Predictions of a model fitted to DFT for materials that may not exist

With ML-DFT (r2SCAN), we obtain for a dilute solid solution of gold in body-centered cubic molybdenum a solution energy relative to the elemental solute of 1.25 eV.